Estimated by a model fitted to DFT

According to estimated r2SCAN, O-site Se with an adjacent O vacancy with charge 0 in Al2O3 (corundum) has a migration energy of 4.93 eV.

According to surrogate HSE06, In at a site normally held by C with one Mg atom in place of a host Si atom as its nearest neighbour in 4H-SiC (P63mc) (remark: shallow levels aren't counted) has a position of the -1/-2 level above the VBM of 2.34 eV.

According to estimated HSE06, interstitial Co next to interstitial Cu in beta-Ga2O3 (C2/m) has a stabilization energy of the pair in Co_i(+1) + Cu_i(+1) → Co_i–Cu_i(+2) of -0.09 eV.

According to ML-estimated r2SCAN, interstitially diffusing Ru in charge state +1 in BeO (wurtzite) has a migration barrier of 1.59 eV.

At the estimated HSE06 level, the 1NN complex of the O interstitial with Mn occupying one Al site in zinc-blende AlAs shows a fixed-charge binding energy (q = +1) of 0.29 eV.

According to ML-estimated HSE06, a nearest-neighbor pair of a Cr_i interstitial and substitutional C on the Hf sublattice in monoclinic HfO2 (P21/c) has a binding energy of the complex formed via C_Hf(-2) + Cr_i(-1) → C_Hf–Cr_i(-3) of 2.79 eV.

At the surrogate HSE06 level, the 1NN complex of one Cl atom in an interstitial position with Cl at a site normally held by O in hafnon, HfSiO4 (remark: shallow levels aren't counted) shows a +3/+2 charge-state transition energy above the VBM of 0.07 eV.

At the surrogate HSE06 level, interstitial B next to interstitial Cu in bulk hexagonal BN (remark: shallow levels aren't counted) shows a transition level above valence band (+1/0) of 2.06 eV.

According to ML-estimated r2SCAN, Mo atom at an interstitial site with charge +2 in zinc-blende InP has an energy barrier for diffusion (excluding formation) of 1.19 eV.

According to estimated HSE06, a copper atom occupying a gallium site beside a C_Ga substitution in wurtzite GaN (P63mc) has a complex binding energy, C_Ga(+1) + Cu_Ga(-1) → C_Ga–Cu_Ga(0) of 1.11 eV.

According to ML-predicted HSE06, the C_Si substitutional defect and substitutional P on the O site on neighbouring sites in alpha-quartz SiO2 has a neutral complex dissociation energy of 2.15 eV.

According to surrogate HSE06, an extra Na atom between lattice sites directly beside As at a site normally held by O in zircon-type ZrSiO4 has a binding energy (positive if they attract) (Fermi level at mid-gap) of 0.8 eV.

According to ML-predicted HSE06, the Si_C-Cu_i complex in diamond (remark: shallow levels aren't counted) has a thermodynamic charge transition level (+1/0) from the valence band of 3.35 eV.

At the ML-HSE06 level, Zr on La's site next to interstitial Be in hexagonal La2O3 (remark: shallow levels aren't counted) shows a +3/+1 level below the conduction band minimum of 1.42 eV.

According to ML-HSE06, a complex of an iron atom at an interstitial site and an extra, interstitial potassium atom in diamond cubic Si (Fd-3m) has a neutral binding energy of 0.19 eV.

At the estimated r2SCAN level, Ge on interstitial sites [+2] in SnO2 (P42/mnm) (rutile) shows a rate-limiting migration barrier of 1.11 eV.

According to ML-HSE06, a Cr atom at an interstitial site beside a S atom occupying an O site in Hf0.5Zr0.5O2 in hafnia's polar orthorhombic form, with Hf and Zr in alternate (001) planes has a charge-conserving binding energy for S_O(0) + Cr_i(0) → S_O–Cr_i(0) of 0.57 eV.

According to ML-HSE06, Zr on the Ti sublattice immediately neighbouring In on the Ti sublattice in anatase TiO2 has a complex binding energy with E_F at mid-gap of -0.05 eV.

According to ML-predicted HSE06, the Cl_i-N_i pair in zinc-blende BAs has a reaction energy gain for Cl_i(+1) + N_i(0) → Cl_i–N_i(+1) of 1.31 eV.

According to ML-HSE06, a Ni interstitial beside substitutional Mg on the O sublattice in MgO (Fm-3m) (remark: shallow levels aren't counted) has a +4/+3 thermodynamic level (from VBM) of 2.18 eV.

At the ML-HSE06 level, Ga on W's site next to interstitial H in 2H-WSe2 (remark: shallow levels aren't counted) shows a distance of the -1/-2 level below the conduction band of 0.77 eV.

At the surrogate r2SCAN level, vacancy-assisted Ge on Zn sites (with V_Zn) with charge 0 in wurtzite ZnO shows an energy barrier for diffusion (excluding formation) of 1.7 eV.

According to ML-r2SCAN, the Re interstitial, q = +1 in AlN (wurtzite) has an activation energy for migration of 2.47 eV.

According to surrogate HSE06, a nearest-neighbor pair of the O vacancy and Re on the Ce site in ceria (CeO2) (Fm-3m) has an energy released by the reaction Re_Ce(-1) + v_O(0) → Re_Ce–v_O(-1) of 0.82 eV.

According to surrogate r2SCAN, mobile interstitial Ta in charge state +1 in zinc-blende ZnS has an energy barrier for diffusion (excluding formation) of 1.13 eV.

According to ML-predicted HSE06, Be on In's site next to F on O's site in bixbyite In2O3 has a binding energy (Fermi level at the conduction band's bottom) of 0.9 eV.

At the ML-predicted HSE06 level, Fe substituting for Si as a nearest neighbour of Y on the Si sublattice in Si2N2O (Cmc21) (remark: shallow levels aren't counted) shows a -2/-3 level, VBM-referenced of 5.32 eV.

According to estimated HSE06, one C atom in an interstitial position directly beside an interstitial Cu atom in monoclinic ZrO2 (P21/c) has a binding energy (positive if they attract) (C_i(+4) + Cu_i(+2) → C_i–Cu_i(+6)) of -1.04 eV.

According to ML-HSE06, As on S's site next to Se on S's site in 2H-MoS2 (P63/mmc) (remark: shallow levels aren't counted) has an energy of the 0/-1 transition above the valence band top of 0.37 eV.

According to ML-predicted HSE06, a complex of C substituting for O and a vacancy on the Al site in rhombohedral LaAlO3 (remark: shallow levels aren't counted) has a +5/+3 charge-state transition energy above the VBM of 1.04 eV.